At the ML-DFT-HSE06 level, C₁₅H₁₄Br₂ (space group P-1) shows a predicted VBM–CBM gap of 4.07 eV.

At the ML-DFT-HSE06 level, CoIn2Se4 (space group I-4) shows a predicted VBM–CBM gap of 2.18 eV.

At the ML-DFT-HSE06 level, MgZr3Ti3Sn3O20 (space group P212121) shows a predicted VBM–CBM gap of 3.37 eV.

At the ML-DFT-HSE06 level, Cd₂GeSiN₄ (space group C2/m) shows a predicted VBM–CBM gap of 2.07 eV.

At the ML-DFT-HSE06 level, Ba11NiV12F72 (space group C2/m) shows a predicted VBM–CBM gap of 2.96 eV.

According to ML-DFT-HSE06, C7H16AgN3O4 (space group P-1) has a predicted VBM–CBM gap of 5.12 eV.

According to ML-DFT-HSE06, Cd₂HgPt₃ (space group P4/nmm) has a predicted VBM–CBM gap of 0.00 eV.

According to ML-GW (G₀W₀@HSE06), Pa2ZnCdF14 (space group Aea2) has a predicted VBM–CBM gap of 8.98 eV.

At the ML-DFT-HSE06 level, Gd₂KSiNO₄ (space group Cmce) shows a predicted VBM–CBM gap of 4.10 eV.

At the ML-DFT-HSE06 level, BiRb₆SbS₆ (space group P2₁3) shows a predicted VBM–CBM gap of 3.26 eV.

According to an ML model of an optimally tuned hybrid with spin-orbit coupling, BaSnAs2 (space group I4/mcm) has a predicted VBM–CBM gap of 0.55 eV.

According to ML-G₀W₀@HSE06 with spin-orbit coupling, GaZnAsS (space group Pmn2₁) has a predicted VBM–CBM gap of 2.24 eV.

At the ML-DFT-HSE06 level, GaBa₈N₂ (space group C2/c) shows a predicted VBM–CBM gap of 0.00 eV.

According to ML-DFT-HSE06, NaCs₃O₂ (space group P-1) has a predicted VBM–CBM gap of 2.46 eV.

At the ML-DFT-HSE06 level, MgHgTe2 (space group P-4m2) shows a predicted VBM–CBM gap of 1.40 eV.

At the ML-DFT-HSE06 level, Pu₄Sr₉Ba₃Br₁₂ (space group R-3m) shows a predicted VBM–CBM gap of 0.00 eV.

According to ML-DFT-HSE06, DyH₃Si₃O₆ (space group R3m) (remark: 4f levels left out) has a predicted VBM–CBM gap of 6.70 eV.

According to ML-DFT-HSE06, Ti2Al3Co6N4 (space group I4/mmm) has a predicted VBM–CBM gap of 0.00 eV.

According to ML-DFT-HSE06, CaInSi₃O₉H (space group P-1) has a predicted VBM–CBM gap of 5.98 eV.

According to ML-GW (G₀W₀@r²SCAN), Gd₂Ba₂Si₄O₁₃ (space group I-42m) has a predicted VBM–CBM gap of 7.75 eV.

At the ML-DFT-HSE06 level, CoFeScSi₂ (space group I-4m2) shows a predicted VBM–CBM gap of 0.00 eV.

According to ML-DFT-HSE06, TiMgCsOF₅ (space group Imma) has a predicted VBM–CBM gap of 5.60 eV.

According to ML-DFT-HSE06, Co₈Fe₆NaSb₂ (space group P4/mmm) has a predicted VBM–CBM gap of 0.00 eV.

According to ML-DFT-HSE06, YLaTe₄ (space group P-1) has a predicted VBM–CBM gap of 0.63 eV.